Estimates, from a fitted model

ML-estimated ε_0:
Sr₂Ta₄Pb₃O₁₅ | 91
SrSn(GeO₃)₃ | 8.7
Fe1.13Cr0.87S3 | 18.0
VNiNO₂ | 11.2
Ba₂YbNbCe₀.₀₀₇₂Sm₀.₀₁₀₈O₆.₀₃₆ | 34.4
Bi3Te5SeBr5O14 | 22.4
Na₂MnO₃ | 10.2
YTmO₃ | 16.5
CaSi₁.₇Ge₀.₃B₂O₈ | 6.9
IrFeO3 (R-3c) | 17.2
ZnZrTa₂O₈ | 25.7
RbAsF₄ | 6.7
InSiAsO₆ | 9.8
CaCu3Sn4O12 (Im-3) | 18.5
PrInTeSe₂ | 17.1
InFe₂O₄ | 15.6
Rb₂PdBr₄ | 4.96
ZnH₇AsO₄N₂ | 5.5
Sr₀.₆Ba₄.₄Nb₂Ta₂O₁₅ | 35.3
Ba2CaGe2O7 | 10.3
Zn₀.₈₃Co₀.₁₇O | 9.0
Ca₄Fe₃O₁₀Y | 18.5
Sr₅Nb₃IO₁₅ | 31.8
Fe₂S₂.₈₈Se₀.₁₂ (#206) | 17.3